Estimated by a model fitted to DFT

estimated r2SCAN+rVV10 predicts that P21212 Pd7Se4(010) on Ama2 Sr2SnS4(100) (remark: this method failed a lab check: work of separation) has a work of separation W_sep of 1.02 J/m².
estimated r2SCAN+rVV10 gives Zr (0001) on zircon-structured YPO4 (100) (remark: this method failed a lab check: a work of adhesion's change between two substrates) a work of separation W_sep of 1.46 J/m².